ML-r2SCAN+rVV10 with HSE06 band edges predicts that hexagonal lead iodide (0001) [4H polytype] on a cubic potassium zinc fluoride (110) substrate has a VBO (PbI2 relative to KZnF3) of 2.4 eV.
ML-r2SCAN+rVV10 with HSE06 band edges gives cubic tin telluride (100) on a hexagonal tungsten diselenide (0001) substrate, coincidence cell 2 a VBO (SnTe relative to WSe2) of 0.9 eV.
ML-r2SCAN+rVV10 with HSE06 band edges predicts that rhombohedral antimony telluride (0001) on a trigonal lanthanum oxide (0001) substrate has a VBO (Sb2Te3 relative to La2O3) of 1.5 eV.
ML-r2SCAN+rVV10 with HSE06 band edges gives trirutile magnesium bismuthate (110) on a tetragonal InGaAs2 (100) [zincblende (110)] substrate a VBO (Bi2MgO6 relative to InGaAs2) of -1.8 eV.
ML-r2SCAN+rVV10 with HSE06 band edges predicts that hexagonal YCuO2 (10-10) on a tetragonal zirconia (100) substrate, coincidence cell 3 has a VBO (YCuO2 relative to ZrO2) of 1.8 eV.
ML-r2SCAN+rVV10 with HSE06 band edges predicts that cubic beryllium sulfide (111)B on a monoclinic gallium oxide (100) substrate has a VBO (BeS relative to Ga2O3) of 2.3 eV.
ML-r2SCAN+rVV10 with HSE06 band edges predicts that defect chalcopyrite zinc aluminum telluride (100) on a cubic strontium titanate (110) substrate has a VBO (ZnAl2Te4 relative to SrTiO3) of 1.0 eV.
ML-r2SCAN+rVV10 with HSE06 band edges gives tetragonal copper gallium sulfide (101) on an orthorhombic SrN6 (001) substrate a VBO (CuGaS2 relative to SrN6) of 2.2 eV.
ML-r2SCAN+rVV10 with HSE06 band edges gives R-3m Sr3V2O8(01-12) on P63/mmc CuAlO2(10-10) a VBO (Sr3V2O8 relative to CuAlO2) of -2.4 eV.
ML-r2SCAN+rVV10 with HSE06 band edges gives cubic barium fluoride (111) on a hexagonal silicon nitride (0001) substrate, coincidence cell 2 a VBO (BaF2 relative to Si3N4) of -4.6 eV.
ML-r2SCAN+rVV10 with HSE06 band edges predicts that rock-salt potassium fluoride (100) on a tetragonal iron trigallide (001) substrate has a VBO (KF relative to FeGa3) of -5.3 eV.
ML-r2SCAN+rVV10 with HSE06 band edges gives orthorhombic lead bromide (001) on a cubic strontium titanate (100) substrate a VBO (PbBr2 relative to SrTiO3) of 0.6 eV.
ML-r2SCAN+rVV10 with HSE06 band edges predicts that orthorhombic indium monosulfide (010) on a PbFCl-type barium hydride chloride (001) substrate has a VBO (InS relative to BaHCl) of 0.2 eV.
ML-r2SCAN+rVV10 with HSE06 band edges gives trigonal tin diselenide (0001) on a rock-salt magnesium oxide (100) substrate a VBO (SnSe2 relative to MgO) of 0.2 eV.
ML-r2SCAN+rVV10 with HSE06 band edges gives monoclinic Al2Ge2O7 (110) on a tetragonal tin monoxide (001) substrate a VBO (Al2Ge2O7 relative to SnO) of -3.8 eV.
ML-r2SCAN+rVV10 with HSE06 band edges gives F-43m InP(111)B on Pmc21 AlGaN2(100) [wurtzite (11-20)] a VBO (InP relative to AlGaN2) of 1.2 eV.